Values estimated by a neural network for possibly hypothetical materials (not calculations):

Within ML-HSE06 with spin–orbit coupling, a GaAs/In0.6875Ga0.3125P heterostructure, pseudomorphic on Ge(110) (remark: this method failed a lab check) is found to have a hole barrier from the first layer into the second of 0.36 eV. an In0.25Ga0.75As0.5625P0.4375/AlAs heterostructure, pseudomorphic on InP(001) was studied in ML-HSE06 with spin–orbit coupling (remark: this method failed a lab check), where its hole barrier from the first layer into the second equals 0.40 eV. an In0.25Al0.1875Ga0.5625As/In0.4375Al0.3125Ga0.25P heterostructure, pseudomorphic on GaAs(001) was studied in ML-HSE06 with spin–orbit coupling (remark: this method failed a lab check), where its hole barrier from the first layer into the second equals 0.66 eV. an In0.0625Ga0.9375As0.75P0.25/Al0.25Ga0.75As heterostructure, pseudomorphic on In0.375Al0.625As(001) was studied in ML-HSE06 with spin–orbit coupling (remark: this method failed a lab check), where its hole barrier from the first layer into the second equals 0.08 eV. a Hg0.375Zn0.625S0.125Te0.875/GaSb heterostructure, pseudomorphic on InAs(001) was studied in ML-HSE06 with spin–orbit coupling (remark: this method failed a lab check), where its hole barrier from the first layer into the second equals -0.49 eV. a GaAs0.25Sb0.75/Al0.8125Ga0.1875As heterostructure, pseudomorphic on GaAs(001) was studied in ML-HSE06 with spin–orbit coupling (remark: this method failed a lab check), where its hole barrier from the first layer into the second equals 1.42 eV. Within ML-HSE06 with spin–orbit coupling, a GaSb/CdS0.5625Se0.4375 heterostructure, pseudomorphic on In0.375Al0.625As(001) (remark: this method failed a lab check) is found to have a hole barrier from the first layer into the second of 1.88 eV. In0.6875Ga0.3125As/GaAs0.9375Sb0.0625 on GaSb(110) was studied in ML-HSE06 with spin–orbit coupling (remark: this method failed a lab check), where its hole barrier from the first layer into the second equals -0.24 eV. Within ML-HSE06 with spin–orbit coupling, a GaAs/In0.1875Al0.25Ga0.5625As0.9375Sb0.0625 heterostructure, pseudomorphic on Al0.25Ga0.75P(110) (remark: this method failed a lab check) is found to have a hole barrier from the first layer into the second of -0.09 eV. Within ML-HSE06 with spin–orbit coupling, a GaAs0.8125Sb0.1875/InAs0.6875P0.3125 heterostructure, pseudomorphic on AlAs0.5Sb0.5(001) (remark: this method failed a lab check) is found to have a hole barrier from the first layer into the second of 0.32 eV. Within ML-HSE06 with spin–orbit coupling, an In0.125Ga0.875As0.1875Sb0.8125/In0.9375Ga0.0625P heterostructure, pseudomorphic on InAs(001) (remark: this method failed a lab check) is found to have a hole barrier from the first layer into the second of 0.75 eV. Within ML-HSE06 with spin–orbit coupling, an InAs0.6875P0.3125/Al0.5625Ga0.4375P0.1875Sb0.8125 heterostructure, pseudomorphic on InP(001) (remark: this method failed a lab check) is found to have a hole barrier from the first layer into the second of -0.44 eV. Within ML-HSE06 with spin–orbit coupling, Hg0.9375Cd0.0625Se/Zn0.5Mg0.5S0.1875Se0.8125 on Zn0.4375Cd0.5625S(001) (remark: this method failed a lab check) is found to have a hole barrier from the first layer into the second of 1.15 eV. Within ML-HSE06 with spin–orbit coupling, an Al0.125Ga0.875Sb/In0.0625Al0.4375Ga0.5As heterostructure, pseudomorphic on GaAs(001) (remark: this method failed a lab check) is found to have a hole barrier from the first layer into the second of 1.33 eV. an AlAs0.0625P0.9375/Al0.625Ga0.375P heterostructure, pseudomorphic on GaP(001) was studied in ML-HSE06 with spin–orbit coupling (remark: this method failed a lab check), where its hole barrier from the first layer into the second equals -0.16 eV. Within ML-HSE06 with spin–orbit coupling, an In0.625Ga0.375P/GaAs0.0625Sb0.9375 heterostructure, pseudomorphic on GaAs(110) (remark: this method failed a lab check) is found to have a hole barrier from the first layer into the second of -1.46 eV. Within ML-HSE06 with spin–orbit coupling, an In0.9375Ga0.0625As0.9375Sb0.0625/Al0.5625Ga0.4375As0.125Sb0.875 heterostructure, pseudomorphic on InAs(001) (remark: this method failed a lab check) is found to have a hole barrier from the first layer into the second of -0.24 eV. Within ML-HSE06 with spin–orbit coupling, a Hg0.25Mg0.75S/AlP heterostructure, pseudomorphic on GaAs(001) (remark: this method failed a lab check) is found to have a hole barrier from the first layer into the second of -1.02 eV. Within ML-HSE06 with spin–orbit coupling, a Si0.59375Ge0.40625/Hg0.3125Cd0.6875S heterostructure, pseudomorphic on In0.25Ga0.75As(110) (remark: this method failed a lab check) is found to have a hole barrier from the first layer into the second of 1.22 eV. an In0.3125Al0.1875Ga0.5As0.625P0.375/In0.125Al0.6875Ga0.1875As0.625Sb0.375 heterostructure, pseudomorphic on InP(001) was studied in ML-HSE06 with spin–orbit coupling (remark: this method failed a lab check), where its hole barrier from the first layer into the second equals -0.16 eV. an Al0.75Ga0.25N/In0.1875Al0.3125Ga0.5N heterostructure, pseudomorphic on ZnO(0001) was studied in ML-HSE06 with spin–orbit coupling (remark: this method failed a lab check), where its hole barrier from the first layer into the second equals -0.27 eV. Within ML-HSE06 with spin–orbit coupling, Hg0.4375Zn0.25Cd0.3125Te/Cd0.75Mg0.25Se0.0625Te0.9375 on Hg0.6875Zn0.3125Te(001) (remark: this method failed a lab check) is found to have a hole barrier from the first layer into the second of 0.39 eV. an Al0.125Ga0.875As0.625Sb0.375/In0.625Al0.375As heterostructure, pseudomorphic on GaSb(001) was studied in ML-HSE06 with spin–orbit coupling (remark: this method failed a lab check), where its hole barrier from the first layer into the second equals 0.49 eV. a ZnO/In0.25Ga0.75N heterostructure, pseudomorphic on Mg0.375Zn0.625O(0001) was studied in ML-HSE06 with spin–orbit coupling (remark: this method failed a lab check), where its hole barrier from the first layer into the second equals -0.18 eV.